Estimates for ideal, clean interfaces

## Pnma LaRhO3(100) on I4/mmm BaO2(001)
ML-predicted r2SCAN+rVV10 results
work of separation: 1 J/m^2

## R-3c InF3(0001) on P3121 AlAsO4(0001)
ML-predicted r2SCAN+rVV10 results
work of separation: 1.3 J/m^2

## NaCl-type TbTe(100) on a cubic HfN(100) substrate
ML-predicted r2SCAN+rVV10 results
work of separation: 1.2 J/m^2

## trirutile ZnSb2O6(100) on a cubic SiC2N4(100) substrate
ML-predicted r2SCAN+rVV10 results
work of separation: 1.3 J/m^2

## orthorhombic Rb2Se3(010) on a tetragonal SnF4(001) substrate
ML-predicted r2SCAN+rVV10 results
work of separation: 0.4 J/m^2

## pyrite-type PdAs2(100) on a tetragonal LaOBr(001) substrate
ML-predicted r2SCAN+rVV10 results
remark: this method failed a lab check: work of separation
work of separation: 0.5 J/m^2

## Fm-3m NaCl(100) on C2/m Lu2Si2O7(110)
ML-predicted r2SCAN+rVV10 results
work of separation: 0.6 J/m^2

## face-centered cubic Ag(111) on a cubic LaSn3(111) substrate
ML-predicted r2SCAN+rVV10 results
work of separation: 1.6 J/m^2

## Pmmn RuB2(100) on Fm-3m ZrB12(111)
ML-predicted r2SCAN+rVV10 results
work of separation: 4.7 J/m^2

## fluorite-type PrH2(111) on a hexagonal Nb2AlC(0001) substrate
ML-predicted r2SCAN+rVV10 results
work of separation: 2.6 J/m^2

## tetragonal V3B2(110) on a tetragonal ZrO2(100) substrate
ML-predicted r2SCAN+rVV10 results
remark: this method failed a lab check: work of separation
work of separation: 2.5 J/m^2

## I-4 BAsO4(100) on Fm-3m SrSe(100)
ML-predicted r2SCAN+rVV10 results
work of separation: 0.4 J/m^2

## Pnma SrNbO3(101) on Fm-3m Cu(100)
ML-predicted r2SCAN+rVV10 results
work of separation: 1.8 J/m^2

## P63/mmc Na3Sb(0001) on Pnma GeS(100)
ML-predicted r2SCAN+rVV10 results
work of separation: 0.5 J/m^2

## tetragonal TiGa3(112) on a trigonal BaSb2O6(10-12) substrate
ML-predicted r2SCAN+rVV10 results
remark: this method failed a lab check: work of separation
work of separation: 1.8 J/m^2

## hexagonal Sr(10-11) on a rhombohedral RbHoO2(10-14) substrate
ML-predicted r2SCAN+rVV10 results
remark: this method failed a lab check: work of separation
work of separation: 0.8 J/m^2